Machine-learning estimates for known or invented materials.

KCu(SO4)2 [Pmmn]
functional: ML-HSE06
ΔH_f: -1.27 eV per atom

La₂Cu(SO₄)₂·2H₂O(100) surface [No. 14], from the bulk band edges
functional: ML-HSE06
valence band maximum below the vacuum level: 7.51 eV

Rb₅TiTeO₃F₉ [No. 146]
functional: ML-G0W0 with spin-orbit coupling
predicted bandgap energy: 7.49 eV

Ti-ended tetragonal perovskite-structured PbTiO₃ (100)/Ca (111) interface
functional: ML-r2SCAN+rVV10 with HSE06 band edges
barrier height Φ_Bn: 0.20 eV

KNaSiS₃ [No. 2]
functional: ML-r2SCAN+rVV10
electron effective mass m*: 1.27 m0

Ca₁₆O₁₅Se [No. 8]
functional: ML-r2SCAN+rVV10
ΔH_f: -3.16 eV per atom

Os-Fe-In compound OsFeIn₂ [No. 47]
functional: ML-r²SCAN
bulk modulus: 137 GPa

ZrNiSi [Pnma], (101) surface
functional: ML-r²SCAN
DFT-r2SCAN adsorption energy of atomic hydrogen: -1.06 eV

Y3Si5 on c-BN(001)
functional: ML-r2SCAN with HSE06 band edges
remark: this method failed a lab check
barrier height Φ_Bn: 3.31 eV

non-crystalline AlHfBiON (16.3 at.% Al, 12.6 at.% Hf, 11.8 at.% Bi, 42.6 at.% O and 16.6 at.% N)
functional: ML-r2SCAN+rVV10
remark: a learned potential made the glass
Young's modulus: 116 GPa

Hf-ended orthorhombic perovskite-structured SrHfO₃ (010)/Ta (110) interface
functional: ML-r2SCAN+rVV10 with HSE06 band edges
barrier height Φ_Bn: 1.84 eV

francium thallium bromide (FrTl₃Br₄) [No. 164]
functional: ML-r2SCAN+rVV10
electron effective mass m*: 0.48 m0

non-crystalline Si–As–Se–S (3 at.% Si, 17 at.% As, 55 at.% Se and 25 at.% S)
functional: ML-r2SCAN with HSE06's shift
remark: a learned potential made the glass; this method failed a lab check
predicted optical band gap E_g from the Tauc plot: 1.69 eV

calcium tin oxide (Ca₂SnO₄) [No. 56]
functional: ML-r2SCANh
ΔH_f: -2.70 eV per atom

manganese rhodium arsenide (Mn₅Rh₆As) [No. 71]
functional: ML-r²SCAN
ΔH_f: -0.51 eV per atom

potassium magnesium chromium oxide (K₂MgCr₂O₇) [No. 113]
functional: ML-r2SCAN+U
ΔH_f: -2.20 eV per atom